Machine-learning estimates (not first-principles results)

* NiZnGe [P4/nmm, No. 129]: ML-r2SCAN intrinsic resistivity at 300 K 13.8 micro-ohm cm
* SrIr6B4 [P6/mmm, No. 191]: ML-r2SCAN intrinsic resistivity at 300 K 14.8 micro-ohm cm
* PtSn2 [Fm-3m, No. 225]: ML-PBEsol + spin-orbit coupling intrinsic resistivity at 300 K 13.3 micro-ohm cm
* Zr4GaN2 [Cmcm, No. 63]: ML-r2SCAN intrinsic resistivity at 300 K 40.3 micro-ohm cm
* ZrTi2I [Cmmm, No. 65]: ML-r2SCAN intrinsic resistivity at 300 K 62 micro-ohm cm
* LaNi5 [P6/mmm]: ML-r2SCAN intrinsic resistivity at 300 K 18.7 micro-ohm cm
* CaMgNi3Mo3Pt8 [P4/mmm, No. 123]: ML-PBEsol + spin-orbit coupling intrinsic resistivity at 300 K 25.2 micro-ohm cm
* sodalite-type SrB3C3: ML-r2SCAN intrinsic resistivity at 300 K 22.8 micro-ohm cm
* YCr2Si3C [Pmm2, No. 25]: ML-r2SCAN intrinsic resistivity at 300 K 76 micro-ohm cm
* Mg2Ag2B [P3]: ML-r2SCAN intrinsic resistivity at 300 K 10.9 micro-ohm cm
* AgCu2 [I4/mmm, No. 139]: ML-r2SCAN intrinsic resistivity at 300 K 2.44 micro-ohm cm
* YAg2Al2 [R32, No. 155]: ML-PBEsol + spin-orbit coupling intrinsic resistivity at 300 K 21.0 micro-ohm cm
* InPo [R3m, No. 160]: ML-r2SCAN intrinsic resistivity at 300 K 53 micro-ohm cm
* Ca2Ga [I4/mcm, No. 140]: ML-r2SCAN intrinsic resistivity at 300 K 37.9 micro-ohm cm
* Pd3Se2 [Cmcm, No. 63]: ML-PBEsol + spin-orbit coupling intrinsic resistivity at 300 K 55 micro-ohm cm
* Ti4TaCo [Cmmm, No. 65]: ML-PBEsol intrinsic resistivity at 300 K 56 micro-ohm cm
* Mg2BiS [R-3m, No. 166]: ML-PBEsol intrinsic resistivity at 300 K 23.2 micro-ohm cm
* Sr3PtTe4 [R-3m]: ML-PBEsol intrinsic resistivity at 300 K 83 micro-ohm cm
* Ti8ZnRe4Ru3 [Fm-3m, No. 225]: ML-PBEsol + spin-orbit coupling intrinsic resistivity at 300 K 20.9 micro-ohm cm
* InSe2 [Pnnm, No. 58]: ML-r2SCAN intrinsic resistivity at 300 K 67 micro-ohm cm
* Rh2IrSb6 [P-31m, No. 162]: ML-PBEsol + spin-orbit coupling intrinsic resistivity at 300 K 39.8 micro-ohm cm
* MgFe [Pm-3m, No. 221]: ML-r2SCAN intrinsic resistivity at 300 K 20.4 micro-ohm cm
* LaNi2Si [P-31m, No. 162]: ML-r2SCAN intrinsic resistivity at 300 K 20.5 micro-ohm cm
* Er3Ga3Fe26Si4 [Pmma, No. 51]: ML-PBEsol intrinsic resistivity at 300 K 71 micro-ohm cm